Output of a DFT surrogate for possibly hypothetical materials (not simulated directly)

Calculations on TeMo2O8 in P-1 with ML-PBEsol+U yield a static dielectric constant of 29.8. With ML-r²SCAN, we obtain for cobalt-niobium-boron metallic glass (69 at.% Co, 22 at.% Nb and 9 at.% B) (remark: a learned potential made the glass) an energy of formation ΔE_f of 0.03 eV atom⁻¹. With ML-r²SCANh, we obtain for silicon diphosphide in R-3m an ion-clamped dielectric constant of 8.5. Calculations on a (321)-oriented RhZnSn₄ surface in I4/mcm with an ML model of the study of adsorption in HSE06+D4 (starting from r²SCAN's structures) yield a ΔE_S* (HSE06+D4) of -0.77 eV.